The numbers that follow are not calculations or measurements: all are machine-learned estimates of what the specified method would give. Some random noise has been added.

For a film of Cr(110) on matlockite-type LaOBr(001) with 4.9 Si atoms per square nanometre at the interface (remark: not checked against measurements), the impurity-modified work of separation expected from ML-estimated r2SCAN is 0.0 J/m2.
We consider a layer of Y(0001) on a substrate of Mo-ended Mo2B(001) (CuAl2 structure) with 6.5e14 atoms/cm² of P sandwiched between them (remark: this method has passed no lab check, and failed one on pairs that react), for which the ML-estimated r2SCAN+rVV10 film-substrate work of separation (including relaxation, with the impurity remaining on the surface where it is more stable) is about 3.0 J/m².
The table lists the ML-estimated r2SCAN separation energy per unit area (after relaxation, impurity kept on the side that minimizes the energy) for Ti(0001) bonded to FeB-type TiB(210) with C at a dose of 7.7e14 cm^-2 in between (remark: not checked against measurements) as about 4.04 J/m2.
The ML-estimated r2SCAN prediction for the work of separation (relaxed, with the impurity staying on whichever surface gives the lower energy) of the RuAl(110)/TiC(001) (rock salt structure) junction incorporating 1.3e15 atoms/cm² of S (remark: not checked against measurements) is 1.90 J/m².
For Sc(0001)/B-ended aluminium diboride-type ZrB2(0001) with a sheet density of 4.9e14 F atoms per cm² between film and substrate (remark: not checked against measurements), the ML-estimated r2SCAN relaxed film-substrate work of separation is 6.1 J/m².
According to ML-estimated r2SCAN, the relaxed adhesion energy (work per area to split the interface, minimized over which surface keeps the impurity) for Pb(001)/ζ-Fe2N-type Mo2C(111) with an amount of B equivalent to 1/2 ML between film and substrate (remark: not checked against measurements) equals 1.3 J/m2.
Going by ML-estimated r2SCAN, the work of separation (relaxed, with the impurity staying on whichever surface gives the lower energy) for the Ag(001)/C40-type TaSi2(11-21) boundary decorated with 1/2 ML of B (remark: not checked against measurements) should be about 1.8 J/m².
Based on ML-estimated r2SCAN+rVV10, the relaxed film-substrate work of separation for the Ti(0001)/Bi2O3(-101) (bismite structure) junction incorporating H at an areal density of 9.1 nm^-2 (remark: this method failed a lab check: a work of adhesion's change between two substrates) is estimated at 4.1 J/m2.
